Estimates, from a fitted model

Columns: ML-estimated band gap energy [electron volts]; ML-estimated melting point [kelvin]; ML-estimated Debye temperature [K]
Ba$_{1.8}$Sr$_{0.2}$RhTaO$_6$ = 2.15 2287 428
Ba$_2$Os$_2$O$_7$ = 0.20 1666 320
Cs$_2$CuCl$_{3.5}$Br$_{0.5}$ = 2.00 690 133
Co$_{0.8}$Al$_{0.2}$O$_2$ = 1.25 1189 479
Cd$_{0.994}$Eu$_{0.006}$O = 2.45 1628 342
Se$_{0.7}$Ti$_{0.3}$O$_2$ = 3.45 883 313
DyNbSe$_4$ = 1.00 1554 225
K3AlCa2Be4As6 = 1.42 1479 313